Machine-learning estimates, not calculations

Crystal	Space group	System	Method	Remark	Result
Al2O3	-	+2 state of Si interstitial, corundum	surrogate HSE06	-	migration barrier 2.55 eV
monoclinic HfO2	-	substitutional Hf on the O sublattice beside substitutional Al on the Hf sublattice	ML-predicted HSE06	-	binding energy at E_F = the host's own trapped hole's level 2.34 eV
cubic Y2O3	Ia-3	nearest-neighbor pair of an extra, interstitial F atom and substitutional Cu on the Y sublattice	ML-HSE06	-	binding energy with pair and constituents neutral 1.29 eV
MgO	Fm-3m	nearest-neighbour pair of the Zr-on-Mg substitution and a single Zr atom replacing Mg	ML-estimated HSE06	-	binding energy (positive if they attract) (Zr_Mg(+2) + Zr_Mg(+2) → Zr_Mg–Zr_Mg(+4)) -1.73 eV
diamond-cubic Ge	-	C_i-Cu_i pair	ML-HSE06	-	binding energy (positive if they attract) (C_i(-1) + Cu_i(+1) → C_i–Cu_i(0)) 0.99 eV
HfZrO4	Pc	one In atom in place of a host Zr atom and the F_O substitutional defect side by side, an ordered alloy	surrogate HSE06	-	binding energy evaluated at the conduction band's bottom 0.68 eV
sphalerite ZnSe	-	N_i defect with one C atom in place of a host Se atom as its nearest neighbour	surrogate HSE06	-	binding energy of the pair in charge state -1 1.8 eV
tetragonal rutile SnO2	-	Mn substituting for Sn with a single Ti atom replacing Sn as its nearest neighbour	ML-predicted HSE06	shallow levels aren't counted	transition level above valence band (+2/+1) 0.42 eV
3C-SiC	F-43m	B on Si's site next to vanadium (V, which isn't a vacancy) on Si's site	ML-predicted HSE06	-	pair binding energy for B<sub>Si</sub> (q = -1) + vanadium<sub>Si</sub> (q = 0) -> (B<sub>Si</sub>-vanadium<sub>Si</sub>) (q = -1) (positive means attraction) 0.13 eV
wurtzite AlN	-	Fe_Al substitution next to tantalum in place of one aluminum atom	estimated HSE06	shallow levels aren't counted	ε(+2/+1) referenced to the valence band edge 2 eV
rhombohedral LaAlO3	R-3c	Na substituting for Al next to Sb substituting for La	ML-HSE06	-	binding energy of the complex formed via Na_Al(-2) + Sb_La(-2) → Na_Al–Sb_La(-4) -0.22 eV
GaP	-	interstitial F atoms, q = +1, zinc-blende	ML-r2SCAN	-	migration energy 1.52 eV
silicon	-	complex of As in place of one Si atom and a Cr interstitial	ML-predicted HSE06	shallow levels aren't counted	transition level above valence band (+1/0) 1.1 eV
quartz-type GeO2	-	nearest-neighbour configuration of one W atom in place of a host Ge atom and W occupying one Ge site	ML-estimated HSE06	-	energy released by the reaction W_Ge(0) + W_Ge(0) → W_Ge–W_Ge(0) 0.64 eV
Si2N2O	Cmc21	Ta migration by the interstitial mechanism, orthorhombic, charge +1	ML-HSE06	-	energy barrier for diffusion (excluding formation) 0.88 eV
alpha-quartz SiO2	-	nearest-neighbor pair of a F_i interstitial and a C interstitial	ML-HSE06	shallow levels aren't counted	transition level below conduction band (+1/0) 4.22 eV
bulk 2H-WSe2	-	B on interstitial sites [-1]	estimated HSE06	-	migration barrier 1.23 eV
hexagonal GaN	-	interstitial O and Cd substituting for Ga on neighbouring sites	estimated HSE06	-	binding energy with pair and constituents neutral 0.73 eV
ceria (CeO2)	Fm-3m	Sn on Ce's site next to Ta on Ce's site	estimated HSE06	shallow levels aren't counted	(0/-1) level measured from the valence band maximum 3.27 eV
bixbyite In2O3	-	Ga occupying one In site as a nearest neighbour of the Cl interstitial	ML-predicted HSE06	-	binding energy for all-neutral constituents 0.38 eV
wurtzite ZnO	-	La on Zn moving with a neighbouring V_Zn with charge -1	ML-HSE06	-	migration barrier 1.61 eV
cubic BN	-	interstitial Cu atoms carrying total charge 0	surrogate r2SCAN	-	energy barrier for diffusion (excluding formation) 0.6 eV
Cu2O	Pn-3m	Sn-on-Cu substitution adjacent to Sn occupying one Cu site	estimated HSE06	-	energy lowering upon pairing, Sn_Cu(0) + Sn_Cu(0) → Sn_Cu–Sn_Cu(0) 0.55 eV
β-Ga2O3	C2/m	Ta at a site normally held by Ga adjacent to the Ga interstitial	estimated HSE06	shallow levels aren't counted	charge transition level (+5/+3) below the conduction band minimum 1.73 eV